Estimated by a model fitted to DFT

We ran ML-predicted r2SCAN+rVV10 on Fm3̄m LaMg₃(100) on I222 Ag₂BaSnSe₄(001) (remark: this method failed a lab check: work of separation) and found that its work of separation is 2.12 J m⁻².

When Fm3̄m Rh₂P(100) on I4/mmm Ca₂ZnN₂(001) is calculated with ML-predicted r2SCAN+rVV10 (remark: this method failed a lab check: work of separation), the work of separation is 2.01 J m⁻².

We ran ML-predicted r2SCAN+rVV10 on I4/mmm Y₂BiO₂(101) on I4/mmm VNi₃(001) and found that its work of separation is 2.17 J m⁻².

When R3̄m Ti₈C₅(0001) on C2/m Ni₃Sn₄(100) is calculated with ML-predicted r2SCAN+rVV10, the work of separation is 3.8 J m⁻².

We ran ML-predicted r2SCAN+rVV10 on Fm-3m Na2O(111) on P21/m PbTi3O7(001) and found that its work of separation is 2.03 J m⁻².

We ran ML-predicted r2SCAN+rVV10 on Im3̄m V(110) on F4̄3m CdS(110) (remark: this method failed a lab check: work of separation) and found that its work of separation is 2.65 J m⁻².

We ran ML-predicted r2SCAN+rVV10 on TiN(001) on TiC(110) (rock salt structure) (remark: this method has passed no lab check, and failed one on pairs that react) and found that its work of separation is 3.14 J m⁻².

When Fm3̄m LiI(111) on Fm3̄m Rb₂PtCl₆(111) is calculated with ML-predicted r2SCAN+rVV10, the work of separation is 0.43 J m⁻².